# Learned estimates of DFT results for possibly hypothetical materials (not calculations)

ML-r2SCAN with HSE06 band edges run on La5Si3 on top of gallium nitride (000-1) (remark: this method failed a lab check) finished: electron barrier = 0.96 eV
ML-r2SCAN with HSE06 band edges run on ZrIr2 on top of AlGaN2 (000-1) (remark: this method failed a lab check) finished: electron barrier = 1.66 eV
ML-r2SCAN with HSE06 band edges run on erbium bismuthide on top of silicon (001), with As segregation (remark: this method failed a lab check; 4f levels left out) finished: electron barrier = 0.21 eV
ML-r2SCAN with HSE06 band edges run on nickel germanide on top of F-terminated diamond (001) (remark: this method failed a lab check) finished: electron barrier = 1.68 eV
ML-r2SCAN with HSE06 band edges run on pentatungsten trisilicide on top of silicon (110), with Bi segregation (remark: this method failed a lab check) finished: electron barrier = 0.41 eV
ML-r2SCAN with HSE06 band edges run on Ni4B3 on 4H-SiC(000-1) (remark: this method failed a lab check) finished: electron barrier = 1.14 eV
ML-r2SCAN with HSE06 band edges run on V3Ge on top of silicon (001), with Zn segregation (remark: this method failed a lab check) finished: electron barrier = 0.49 eV
ML-r2SCAN with HSE06 band edges run on yttrium dicarbide on top of boron phosphide (001) (remark: this method failed a lab check) finished: electron barrier = 0.96 eV
ML-r2SCAN with HSE06 band edges run on Pt5Ga3 on Ga2AsP(110) (remark: this method failed a lab check) finished: electron barrier = 1.15 eV
ML-r2SCAN with HSE06 band edges run on Ti2Ga3 on top of silicon (111) (remark: this method failed a lab check) finished: electron barrier = 0.36 eV
ML-r2SCAN with HSE06 band edges run on α-FeSi2 on top of gallium arsenide (110) (remark: this method failed a lab check) finished: electron barrier = 0.58 eV
ML-r2SCAN with HSE06 band edges run on yttrium monotelluride on top of silicon (110), with As segregation (remark: this method failed a lab check) finished: electron barrier = 0.41 eV
ML-r2SCAN with HSE06 band edges run on gadolinium on top of beryllium telluride (001) (remark: this method failed a lab check; 4f levels left out) finished: electron barrier = 1.00 eV
ML-r2SCAN with HSE06 band edges run on TaNi3 on CdTe(001) (remark: this method failed a lab check) finished: electron barrier = 0.54 eV
ML-r2SCAN with HSE06 band edges run on ScNi on top of AlGaAs2 (110) (remark: this method failed a lab check) finished: electron barrier = 0.63 eV
ML-r2SCAN with HSE06 band edges run on Pt5Ga3 on CdS(0001) (remark: this method failed a lab check) finished: electron barrier = 0.43 eV
ML-r2SCAN with HSE06 band edges run on Zr3Ga2 on top of aluminum nitride (10-10) (remark: this method failed a lab check) finished: electron barrier = 2.44 eV
ML-r2SCAN with HSE06 band edges run on NiZn on top of c-BN (110) (remark: this method failed a lab check) finished: electron barrier = 2.68 eV
ML-r2SCAN with HSE06 band edges run on titanium monoantimonide on top of silicon (111), with Ga segregation (remark: this method failed a lab check) finished: electron barrier = 0.40 eV
ML-r2SCAN with HSE06 band edges run on iron germanide on top of silicon (110) (remark: this method failed a lab check) finished: electron barrier = 0.45 eV
ML-r2SCAN with HSE06 band edges run on Ti3Pt5 on top of indium phosphide (001) (remark: this method failed a lab check) finished: electron barrier = 0.37 eV
ML-r2SCAN with HSE06 band edges run on hafnium on top of germanium (111) (remark: this method failed a lab check) finished: electron barrier = 0.49 eV
ML-r2SCAN with HSE06 band edges run on ScAl3 on 6H-SiC(000-1) (remark: this method failed a lab check) finished: electron barrier = 1.94 eV
ML-r2SCAN with HSE06 band edges run on Sc5Sn3 on InAlAs2(001) (remark: this method failed a lab check) finished: electron barrier = 0.33 eV
ML-r2SCAN with HSE06 band edges run on Hf4CuSi4 on top of 3C-SiC (001) (remark: this method failed a lab check) finished: electron barrier = 0.35 eV
ML-r2SCAN with HSE06 band edges run on Ti2In5 on Si(001) (remark: this method failed a lab check) finished: electron barrier = 0.39 eV
ML-r2SCAN with HSE06 band edges run on TaIr3 on top of c-BN (110) (remark: this method failed a lab check) finished: electron barrier = 3.18 eV
ML-r2SCAN with HSE06 band edges run on La3In on top of 6H-SiC (000-1) (remark: this method failed a lab check) finished: electron barrier = 1.88 eV
ML-r2SCAN with HSE06 band edges run on PtSn on F-terminated diamond(110) (remark: this method failed a lab check) finished: electron barrier = 0.85 eV
ML-r2SCAN with HSE06 band edges run on Pd2B on top of InAlP2 (001) (remark: this method failed a lab check) finished: electron barrier = 1.21 eV
ML-r2SCAN with HSE06 band edges run on CaGe on O-terminated diamond(111) (remark: this method failed a lab check) finished: electron barrier = 3.78 eV
ML-r2SCAN with HSE06 band edges run on rhodium germanide on top of diamond (110) (remark: this method failed a lab check) finished: electron barrier = 4.30 eV